# Surrogate-model predictions for materials that may not exist (not simulated directly)

ML-r2SCAN+rVV10 predicts that AuBi2GeTe4 in P2/m has a N(E_F) of 0.409 per eV per atom.

ML-r2SCAN meta-GGA predicts that Ba3RhSi5 in P-62m, #189 has a N(E_F) of 0.397 per eV per atom.

ML-r2SCAN meta-GGA predicts that ScCo2RhC in P4/mmm, #123 has a N(E_F) of 0.157 per eV per atom.

ML-r2SCAN meta-GGA predicts that Hf3Ti6ZnN2 in Cmcm, #63 has a N(E_F) of 0.71 per eV per atom.